Estimated by a model fitted to DFT

We ran estimated HSE06 on C(i) with charge +4 in In2O3 [Ia-3] (bixbyite) and found that its migration barrier is 1.76 eV.
We ran ML-estimated r2SCAN on W on Sc moving with a neighbouring V_Sc in charge state 0 in bixbyite Sc2O3 and found that its migration barrier is 3.05 eV.
When migration of interstitial Co in SiC [F-43m] (3C, charge +2) is calculated with ML-predicted r2SCAN, the kinetic barrier to long-range diffusion is 2.49 eV.
We ran ML-HSE06 on Zn interstitial with charge 0 in ZrO2 [P21/c] (monoclinic) and found that its migration enthalpy is 1.97 eV.
When Ti in interstitial configuration with charge +4 in wurtzite ZnO is calculated with ML-estimated HSE06, the migration enthalpy is 1.48 eV.
We ran ML-predicted r2SCAN on interstitial iodine diffusion in YF3 [Pnma] (orthorhombic, charge -1) and found that its migration barrier is 0.9 eV.
We ran surrogate HSE06 on interstitially diffusing Te carrying total charge +2 in fluorite CaF2 and found that its migration barrier is 1.52 eV.
When the As_O-V_O pair carrying total charge +1 in Al2O3 [C2/m] (θ-phase) is calculated with ML-HSE06, the rate-limiting migration barrier is 2.78 eV.
We ran ML-estimated r2SCAN on Al in interstitial configuration in the +3 charge state in Cu2O [Pn-3m] (cuprite) and found that its migration energy is 0.87 eV.
When I substituting N and migrating via a N vacancy in ZrN (rock-salt) is calculated with estimated r2SCAN, the hopping barrier for long-range diffusion is 3.74 eV.
We ran ML-estimated r2SCAN on interstitial Be in charge state 0 in WS2 (bulk 2H) and found that its migration enthalpy is 1.08 eV.
We ran surrogate r2SCAN on Mn_int^+2 in Si [Fd-3m] (diamond-cubic) and found that its migration energy is 0.8 eV.
When vanadium interstitial migration in rhombohedral YOF (+1 charge state) is calculated with surrogate DFT-HSE06, the migration barrier is 1.96 eV.
When Al-site Ga with an adjacent Al vacancy carrying total charge -3 in AlAs [F-43m] (zinc-blende) is calculated with ML-HSE06, the energy barrier for diffusion (excluding formation) is 1.99 eV.
We ran surrogate HSE06 on the interstitial Fe atom in charge state +3 in HfZrO4 [Pc] (ordered ferroelectric) and found that its migration barrier is 2.45 eV.
We ran ML-r2SCAN on P migration by the interstitial mechanism in BeO [P63mc] (wurtzite, charge +5) and found that its diffusion barrier is 3.59 eV.
We ran surrogate r2SCAN on the +1 state of P_Zn bound to a nearest-neighbour Zn vacancy in ZnSe [F-43m] (zinc-blende) and found that its activation energy for migration is 2.27 eV.
We ran ML-r2SCAN on interstitial Si with charge -2 in zinc-blende ZnS and found that its energy barrier for diffusion (excluding formation) is 0.99 eV.
We ran estimated r2SCAN on interstitial Lu diffusion in HfSiO4 [I41/amd] (zircon-type, charge +1) and found that its long-range migration barrier is 0.34 eV.
We ran ML-estimated HSE06 on Br on the O site paired with a O vacancy in charge state +3 in SiO2 [P3221] (α-quartz) and found that its long-range migration barrier is 3.7 eV.
We ran ML-HSE06 on vacancy-mediated Fe_Ti (V_Ti partner) [0] in TiO2 (rutile) and found that its migration barrier is 1.86 eV.
We ran surrogate HSE06 on Ga interstitial with charge +3 in Si3N4 [P63/m] (β-phase) and found that its diffusion barrier is 0.14 eV.
We ran surrogate r2SCAN on As_i, q = +1 in InGaZnO4 (ordered crystalline) and found that its migration enthalpy is 0.85 eV.
We ran ML-predicted HSE06 on Cd migration by the vacancy mechanism in GaSb [F-43m] (zinc-blende, on Ga's site, paired with a vacancy of Ga, charge +2) and found that its energy barrier for diffusion (excluding formation) is 1.6 eV.